Estimates for ideal, clean interfaces

formula & theory & remark & ideal work of separation [J/m^2] \\
\hline
Pbcn Mo2C(101) on Immm K2PtS2(011) & surrogate r2SCAN+rVV10 & this method failed a lab check: work of separation & 1.2 \\
TaGe$_2$(0001) covered by Ti$_2$AlN(0001) & surrogate r2SCAN+rVV10 & - & 5.5 \\